Q: What does ML-r²SCAN give for triclinic KNiGdWO₆ (space group P1̄)?
A: The hole density of states mass is 8 m_e.

Q: What does ML-r²SCAN+U+rVV10 give for trigonal CsKTi₃Fe₂Cl₁₇ (space group P3̄m1)?
A: The hole density of states mass is 9 m_e.